| compound | space group | functional | K0 [GPa] |
|---|---|---|---|
| NbMoAs2S4 | P21/m | ML-r²SCAN | 37.0 |